{"formula": "crystalline Ru3Rh gate electrode on a-HfO2, interfacial oxygen 7 nm⁻²", "xc": "ML-r²SCAN", "remark": "a learned potential made the glass; this method failed a lab check", "WF_eff [eV]": 5.7}
{"formula": "Ba2V3BiN2", "sg": "Cmcm", "xc": "ML-r²SCAN", "remark": "without LO-TO splitting", "maximum zone-center phonon frequency (no LO-TO splitting) [cm-1]": 698}
{"formula": "C9H16DyNaO9", "sg": "P-1", "xc": "ML-r2SCAN+rVV10", "E_f [eV/atom]": -0.9}
{"formula": "titanium nitride (110)–tungsten diselenide monolayer interface", "xc": "ML-r2SCAN+rVV10 with HSE06 band edges", "remark": "this method failed a lab check", "φBn [eV]": 0.4}
{"formula": "amorphous Ge68Nb23Si9 oxide", "xc": "ML-r2SCAN+rVV10", "remark": "a learned potential made the glass", "formation energy relative to the pure elements [eV/atom]": -2.1}
{"formula": "C4H10N10O8P2Zn3", "sg": "C2/c", "xc": "ML-r2SCAN+rVV10", "conduction-band effective mass [m0]": 1.5}
{"formula": "AgAsS", "sg": "Pca21", "xc": "ML-r²SCAN", "E_f [eV/atom]": -0.1}
{"formula": "Mg2Mn7In3F21", "sg": "P312", "xc": "ML-r2SCAN+U", "remark": "without LO-TO splitting", "maximum zone-center phonon frequency (no LO-TO splitting) [cm-1]": 468}
{"formula": "Ta4SnTe4", "sg": "Pbam", "case": "neutral Ta vacancy, Ta-rich", "xc": "ML-r2SCAN+rVV10", "E_form [eV]": 2.7}
{"formula": "InAlP2(110) covered by Ti3Pd5", "xc": "ML-r2SCAN with HSE06 band edges", "remark": "this method failed a lab check", "φBn [eV]": 1.0}
{"formula": "β-Ga2O3(100) covered by Nb3Sb", "xc": "ML-r²SCAN", "interfacial energy [J m⁻²]": -0.2}
{"formula": "HfNi gate electrode on a-HfSiO4, interfacial oxygen 7 nm⁻²", "xc": "ML-r²SCAN", "remark": "a learned potential made the glass", "unrelaxed work of separation [J m⁻²]": 2.6}
{"formula": "nickel monoboride (010) [Cmcm] contact on PdP2O6(010) [Pmna]", "xc": "ML-r2SCAN+rVV10 with HSE06 band edges", "remark": "this method failed a lab check", "φBn [eV]": 2.0}
{"formula": "CoNi4Zn2Al8", "sg": "R-3m", "xc": "ML-r²SCAN", "estimated band gap [eV]": 0.0}
{"formula": "InTa2Se4(110)", "sg": "Pmm2", "xc": "ML-r2SCAN+rVV10", "surface formation energy [J m⁻²]": 0.6}
{"formula": "iridium(111) [Fm-3m] contact on indium borate (10-11) [R-3c]", "xc": "ML-r2SCAN+rVV10 with HSE06 band edges", "remark": "this method failed a lab check", "φBn [eV]": 1.7}
{"formula": "K2LaYS4", "sg": "P-3m1", "xc": "ML-HSE", "estimated band gap [eV]": 3.4}
{"formula": "SrAg5(0001) [P6/mmm] deposited on PaIr3(111) [Pm-3m]", "xc": "ML-r2SCAN+rVV10", "remark": "this method failed a lab check", "interfacial work of separation [J m⁻²]": 2.8}
{"formula": "Ho3YV4O16", "sg": "C222", "xc": "ML-HSE", "remark": "4f levels left out", "estimated band gap [eV]": 4.5}
{"formula": "In0.5625Al0.4375P/Ge0.90625Sn0.09375 on GaAs0.6P0.4(110)", "xc": "ML-HSE06 + spin-orbit coupling", "remark": "this method failed a lab check", "valence band discontinuity ΔEv (positive if higher in In0.5625Al0.4375P) [eV]": -1.5}
{"formula": "monolayer BiOCl on Pd(111)", "xc": "ML-r2SCAN+rVV10 with HSE06 band edges", "remark": "this method failed a lab check", "φBn [eV]": 0.1}
{"formula": "Ta2OsIrSnSb", "sg": "R3m", "xc": "ML-r2SCAN+rVV10", "effective hole mass [m0]": 0.7}
{"formula": "GaNiP6(110)", "sg": "Fm-3m", "xc": "ML-RPBE", "OH adsorption energy (RPBE) [eV]": -0.1}
{"formula": "Sr3O2(112)", "sg": "P4/nmm", "xc": "ML-r²SCAN", "vacuum work function [eV]": 2.4}
{"formula": "Al2PoO4(CO3)", "sg": "P-1", "xc": "ML-r²SCAN", "static k value": 12}
{"formula": "Mg3MnAu6", "sg": "P21/m", "case": "neutral Mg vacancy defect (Vac_{Mg}), μ_Mg at the Mg-rich limit", "xc": "ML-r²SCAN", "E_form [eV]": 1.7}
{"formula": "junction between cadmium selenide and Hg0.3125Cd0.1875Mg0.5Se, strained to InP (001)", "xc": "ML-HSE06 + spin-orbit coupling", "remark": "this method failed a lab check", "conduction band discontinuity ΔEc (positive if higher in Hg0.3125Cd0.1875Mg0.5Se) [eV]": 0.1}
{"formula": "AgNiSbS3", "sg": "P212121", "case": "Te on Sb's site", "xc": "ML-r2SCAN with HSE06 band edges", "remark": "further charges may be stable", "charge-state transition level (−1/0) referenced to the VBM [eV]": 1.3}
{"formula": "Lu3Ta2NbO12(0001)", "sg": "P63/m", "case": "from the bulk band edges", "xc": "ML-r²SCAN", "IP [eV]": 7.2}
{"formula": "Ba4Pd3O9", "sg": "P1", "case": "neutral Ba vacancy defect (Vac_{Ba}), μ_Ba at the Ba-rich limit", "xc": "ML-r²SCAN", "E_form [eV]": 7.4}
{"formula": "KZn2Po2", "sg": "I4/mmm", "xc": "ML-r²SCAN", "modulus of rigidity (G) [GPa]": 9}
{"formula": "strontium(001) in contact with strontium fluoride (111) (fluorite structure)", "xc": "ML-r2SCAN+rVV10 with HSE06 band edges", "φBn [eV]": 1.2}